ML estimates for materials that may not exist (not first-principles results):

With an ML model of a dielectric-dependent hybrid + SOC, we obtain for the SrSnO3/SrxPb1−xZrO3 (x = 0.5) heterojunction, coherently strained to (001)-oriented BiScO3 (remark: this method failed a lab check) a valence band offset of SrSnO3 with respect to Sr0.5Pb0.5ZrO3 of -1.58 eV.

With ML-r²SCAN+rVV10, we obtain for a tetragonal Na5Bi4S9(3 1 0) slab (I4/mmm) a surface energy per unit area of 0.41 J/m².

With ML-DFT (r2SCAN), we obtain for a triclinic Ge7BiO15F(1 1 2) slab (P1) a surface energy per unit area of 0.76 J/m².

With ML-r²SCAN+rVV10 with HSE06 band edges, we obtain for Os(0001) deposited on SiC(110) (zinc blende type) an electron barrier height of 0.76 eV.

Calculations on RuMo on amorphous ZrO2 with ML-DFT (r2SCAN) (remark: a learned potential made the glass; this method failed a lab check) yield an effective workfunction Φ_eff of 4.17 eV.

Calculations on tetragonal Sc2PdAl (P4/mmm) with ML-DFT (r2SCAN) yield a B_0 of 97 GPa.

With ML-hybrid DFT (HSE06), we obtain for monoclinic Rb2Tl2PbCl6 (C2) a predicted electronic band gap of 4.08 eV.

With ML-DFT (r2SCAN), we obtain for a neutral missing Li atom in orthorhombic LiLa2S3 (Pnma) (Li-rich conditions) a defect formation energy of 1.39 eV.